* NaCo(PO₄)₂ (P2₁/m): ML-r²SCAN+U shear modulus G 28 GPa
* amorphous Mg56As44 oxynitride with 38% N: an ML model of a learned potential specific mass 3.6 g cm⁻³
* Ca₃NiScF₆ (C2/c): ML-r²SCAN+U effective mass (holes) 4 mₑ
* C12H15Cl2NO2S (Cc), neutral O vacancy, O-rich: ML-r²SCAN+rVV10 energy of formation 2.0 eV